Surrogate-model predictions

F-43m ZnSe(110) on F-43m LiAlSi(100) / ML-estimated r2SCAN+rVV10 / ideal work of separation (W_sep) 1.1 J/m^2
BaF2 (111) [Fm-3m] covered by MgTe (10-10) [P63mc] / ML-estimated r2SCAN+rVV10 / ideal work of separation (W_sep) 0.8 J/m^2
NaInS2 (10-14) [R-3m] covered by Au2O3 (110) [Fdd2] / ML-estimated r2SCAN+rVV10 / ideal work of separation (W_sep) 2 J/m^2
Pd2B (010) [Pnnm] covered by Al (110) [Fm-3m] / ML-estimated r2SCAN+rVV10 / ideal work of separation (W_sep) 2.8 J/m^2
NdHg (110) [Pm-3m] covered by PtIn2 (111) [Fm-3m] / ML-estimated r2SCAN+rVV10 / ideal work of separation (W_sep) 1.7 J/m^2
ScPt3 (100) [Pm-3m] covered by ZrIr3 (111) [Pm-3m] / ML-estimated r2SCAN+rVV10 / ideal work of separation (W_sep) 4.3 J/m^2
TiAl (101) [P4/mmm] covered by Mo5Si3 (101) [I4/mcm] / ML-estimated r2SCAN+rVV10 / ideal work of separation (W_sep) 4.2 J/m^2
ZrO2 (111) [Fm-3m] covered by Er (10-11) [P63/mmc] / ML-estimated r2SCAN+rVV10 (remark: this method failed a lab check: work of separation) / ideal work of separation (W_sep) 2.2 J/m^2
TaNi3 (100) [Pmmn] covered by IrSi (010) [Pnma] / ML-estimated r2SCAN+rVV10 / ideal work of separation (W_sep) 4.2 J/m^2
LiPb (01-12) [R-3m] covered by Ir (111) [Fm-3m] / ML-estimated r2SCAN+rVV10 / ideal work of separation (W_sep) 2.7 J/m^2
Ni3B (010) [Pnma] covered by TaN (10-10) [P-62m] / ML-estimated r2SCAN+rVV10 / ideal work of separation (W_sep) 4.5 J/m^2
Si3N4 (10-10) [P63/m] covered by TiSi2 (111) [Fddd] / ML-estimated r2SCAN+rVV10 (remark: this method failed a lab check: work of separation) / ideal work of separation (W_sep) 2.1 J/m^2
KPrO2 (10-14) [R-3m] covered by CdSe (11-20) [P63mc] / ML-estimated r2SCAN+rVV10 / ideal work of separation (W_sep) 0.6 J/m^2
Ti2InN (0001) [P63/mmc] covered by IrGe (011) [Pnma] / ML-estimated r2SCAN+rVV10 / ideal work of separation (W_sep) 4.4 J/m^2
P-3m1 ZrS2(0001) on I-42m Ag2ZnSnS4(110) / ML-estimated r2SCAN+rVV10 / ideal work of separation (W_sep) 0.3 J/m^2
Ho2O3 (110) [Ia-3] covered by Sr3P2O8 (01-12) [R-3m] / ML-estimated r2SCAN+rVV10 / ideal work of separation (W_sep) 1.6 J/m^2